Values estimated by a neural network (not calculations).

an ML model of a learned potential run on amorphous silicon aluminum tantalum oxynitride (Al/(Si+Al+Ta) = 0.19, Ta/(Si+Al+Ta) = 0.17, N/(N+O) = 0.24) finished: density = 3.55 g/cm³
ML-hybrid DFT (HSE06) run on PbLa2PtO5 (space group P4/mbm) finished: electronic permittivity = 5.71
an ML model of a dielectric-dependent hybrid + SOC run on Ba0.5Pb0.5Zr0.5Sn0.5O3/SrHfO3 on AgTaO3(001) (remark: this method failed a lab check) finished: electron barrier from the first layer into the second = 1.39 eV
ML-r²SCAN+rVV10 run on Cs2Fr2OBr2 (space group Cc) finished: hole mass = 5.8 m_e
ML-r²SCAN+rVV10 run on Cs16Fe7BS20 (space group P-4n2), at 300 K finished: isotopically pure lattice thermal conductivity = 0.40 W/(m K)
ML-r²SCAN+rVV10 run on 1L-ZrS3 supported on Mg(0001) finished: unrelaxed work of separation = 2.63 J/m²
ML-hybrid DFT (HSE06) run on SrSiAs2 (space group I-42d), Si on As's site (remark: further charges may be stable) finished: transition level above valence band (0/-1) = 0.44 eV
ML-HSE06 + SOC run on AlAs0.6875P0.3125/AlP0.5625Sb0.4375 on Ge0.875Sn0.125(001) (remark: this method failed a lab check) finished: hole barrier from the first layer into the second = -0.43 eV
ML-RPBE run on hexagonal Zn2In2As2SeS (space group P6_3/mmc), (10-12)-oriented surface finished: adsorption energy of OH by RPBE = 0.14 eV
an ML model of a dielectric-dependent hybrid + SOC run on SrGeO3/CaGeO3 heterojunction on a (001) LaAlO3 substrate (remark: this method failed a lab check) finished: hole barrier from the first layer into the second = 0.30 eV
ML-r²SCAN+rVV10 run on C8H3Cl3P2O2 (space group P-1) finished: electron effective mass = 5.2 m_e
ML-r²SCAN+U run on orthorhombic RbPd2Rh2O8 (space group Cmcm) finished: formation energy = -0.92 eV/atom